According to ML-r²SCAN, the ZrO2–HfSc interface (remark: a learned potential made the glass; this method failed a lab check) has an EWF of 3.63 eV.

At the ML-r²SCAN level, the Al2O3–Bi3Ni interface (remark: a learned potential made the glass; this method failed a lab check) shows an EWF of 4.34 eV.

At the ML-r²SCAN level, the Al2O3–HfSr interface (remark: a learned potential made the glass; this method failed a lab check) shows an EWF of 3.27 eV.

At the ML-r²SCAN level, the ZrO2–crystalline TaZrC2 interface, with 4.5 O/nm² at the interface (remark: a learned potential made the glass; this method failed a lab check) shows an EWF of 3.54 eV.

According to ML-r²SCAN, crystalline LaCd on amorphous HfSiO4 (remark: a learned potential made the glass; this method failed a lab check) has an EWF of 3.70 eV.

At the ML-r²SCAN level, Ba3Zn on amorphous HfSiO4 (remark: a learned potential made the glass; this method failed a lab check) shows an EWF of 3.62 eV.

At the ML-r²SCAN level, Re3Pb on amorphous ZrO2 with 4.5 O/nm² between them (remark: a learned potential made the glass; this method failed a lab check) shows an EWF of 4.75 eV.

According to ML-r²SCAN, the ZrO2–Cr3V interface (remark: a learned potential made the glass; this method failed a lab check) has an EWF of 4.05 eV.

According to ML-r²SCAN, the ZrO2–crystalline Pt3W interface (remark: a learned potential made the glass; this method failed a lab check) has an EWF of 4.71 eV.

At the ML-r²SCAN level, the Al2O3–CaB interface (remark: a learned potential made the glass; this method failed a lab check) shows an EWF of 3.29 eV.

According to ML-r²SCAN, crystalline NbTaC2 on amorphous HfO2 (remark: a learned potential made the glass; this method failed a lab check) has an EWF of 4.00 eV.

According to ML-r²SCAN, largely disordered ZrRh on amorphous Al2O3 (remark: a learned potential made the glass; this method failed a lab check) has an EWF of 3.74 eV.